Estimates, from a fitted model

ML-estimated highest zone-center phonon frequency [wavenumbers]
ErBe₂Bi₅O₁₁ is 923
Ge₀.₉N₀.₁ is 559
Li₂Ni₃As₄O₁₄ is 951
V0.5P0.5CrMoO7 is 1119
RbAuMo₂O₈ is 951
Li₂Zn(WO₄)₂ is 906
Dy₉Bi₅O₅ is 363
Na₂La₂Hf₃O₁₀ is 773